Estimates for ideal, clean interfaces

[ML-estimated r2SCAN+rVV10] Fm-3m TbAs(100) on Pnma BaBr2(001) (remark: this method failed a lab check: work of separation): work per unit area to separate the interface into two free surfaces = 0.48 J/m^2
[ML-estimated r2SCAN+rVV10] R-3 CrI3(0001) on P63/mmc Al5C3N(0001): work per unit area to separate the interface into two free surfaces = 0.43 J/m^2
[ML-estimated r2SCAN+rVV10] Fm-3m K2Se(111) on P63mc GaN(10-10): work per unit area to separate the interface into two free surfaces = 0.69 J/m^2
[ML-estimated r2SCAN+rVV10] P63/mmc Ta4AlC3(0001) on I4/mcm Hf2Ge(211): work per unit area to separate the interface into two free surfaces = 4.37 J/m^2